In place of calculations or measurements, all entries below give a machine-learned model's estimate of what the named method would yield. Some random noise has been added.

In this work, the relaxed separation work for the rhodium(111)/lithium tantalate (10-10) interface with an amount of H equivalent to 0.12 ML (remark: not checked against measurements) at the ML-predicted DFT (r2SCAN) level is about 0.8 J/m2.
The ML-predicted DFT (r2SCAN) value of the relaxed work of adhesion for a layer of tungsten(110) on a substrate of lanthanum aluminate (10-14) with a sheet density of 1.1e15 Si atoms per cm² sandwiched between them (remark: not checked against measurements) is 1.4 J/m2.
For copper(001) in contact with vanadium nitride (110) across an interface containing Cl impurities at 2.1e14 cm⁻² (remark: this method has passed no lab check, and failed one on pairs that react), the relaxed interfacial work of separation at the ML-predicted r2SCAN+rVV10 level of theory is about 1.7 J/m2.
With ML-predicted DFT (r2SCAN), the relaxed adhesion energy (work per area to split the interface, minimized over which surface keeps the impurity) for an interface holding H at a coverage of 0.50 ML between copper(111) and β-gallia-type gallium oxide (100) (remark: not checked against measurements) is about 0.1 J/m2.
The relaxed film-substrate work of separation that ML-predicted DFT (r2SCAN) assigns to the CuPd(110)/bixbyite-type indium oxide (110) interface with 4.1e14 C atoms per square centimetre (remark: not checked against measurements) is 1.9 J/m2.
For a system consisting of tetragonal zirconia-type zirconia(001) coated with CuAu(101), with F at an areal density of 10.1 nm^-2 at the boundary (remark: this method failed a lab check: a work of adhesion's change between two substrates), the ML-predicted r2SCAN+rVV10 work of separation is 1.7 J/m2.
When rhodium(111) on cobalt monosilicide (001) with 7.3 Cr atoms per square nanometre where the two meet (remark: this method has passed no lab check, and failed one on pairs that react) is treated with ML-predicted r2SCAN+rVV10, the interfacial work of separation is about 4.6 J/m2.
The ML-predicted r2SCAN+rVV10 result for the impurity-modified work of separation of the interface between gold(001) and Hf-ended strontium hafnate (101) containing F at a dose of 1.1e15 cm^-2 (remark: this method failed a lab check: a work of adhesion's change between two substrates) is about 2.2 J/m2.
Checked the ML-predicted r2SCAN+rVV10 work of separation for lithium fluoride (001) covered first with Al at 0.89 monolayer coverage and then with molybdenum(110) (remark: this method failed a lab check: a work of adhesion's change between two substrates) and got 0.55 J/m2.
If you need the work of separation for the CuPd(110)/lanthanum oxyorthosilicate (-101) interface with 13.8 atoms of O per square nanometre (remark: not checked against measurements), ML-predicted DFT (r2SCAN) gives 1.01 J/m2.
In the case of the iron(110)/scandium oxide (110) stack with F at 11.7 atoms per nm² between the layers (remark: this method failed a lab check: a work of adhesion's change between two substrates), the relaxed adhesion energy (work per area to split the interface, minimized over which surface keeps the impurity) from ML-predicted r2SCAN+rVV10 is 1.0 J/m2.
For the silver(111)/ZrO2-ended barium zirconate (001) interface with C at a coverage of 0.83 ML (remark: this method failed a lab check: a work of adhesion's change between two substrates), ML-predicted r2SCAN+rVV10 gives the relaxed interfacial work of separation as 0.7 J/m2.
Here the work of separation (relaxed, with the impurity staying on whichever surface gives the lower energy) for tantalum hemicarbide (01-12) coated with nickel monoaluminide (110), with 10.3 atoms/nm² of N at the boundary (remark: not checked against measurements) is given by ML-predicted DFT (r2SCAN) as 2.3 J/m2.
If you need the relaxed work of separation (impurity left on the energetically preferred surface) for the interface between lead(111) and B-ended vanadium diboride (0001) containing an amount of N equivalent to 1.43 ML (remark: not checked against measurements), ML-predicted DFT (r2SCAN) gives about 0.13 J/m2.
[ML-predicted DFT (r2SCAN)] The relaxed interfacial work of separation for an overlayer of silver(111) on Ca-ended calcium stannate (010) with an amount of C equivalent to 0.15 ML at the buried interface (remark: not checked against measurements) is about 0.9 J/m2.
For gold(111) on zinc blende-type silicon carbide (110) with 1.2e15 atoms/cm² of Zr between them (remark: this method failed its lab check), the ML-predicted r2SCAN+rVV10 interfacial work of separation (both surfaces relaxed, impurity retained by the one that binds it more strongly) is 4.0 J/m2.
With the ML-predicted DFT (r2SCAN) functional, the work of separation after relaxation for aluminum(111) on TiSi-ended pentatitanium trisilicide (0001) with 4.2 atoms/nm² of Cr between them (remark: not checked against measurements) works out to about 3.0 J/m2.
The ML-predicted r2SCAN+rVV10 relaxed adhesion energy (work per area to split the interface, minimized over which surface keeps the impurity) for the interface between lithium(110) and tantalum hemicarbide (0001) containing Cl at 3.7 atoms per nm² (remark: this method has passed no lab check, and failed one on pairs that react) is 1.8 J/m2.
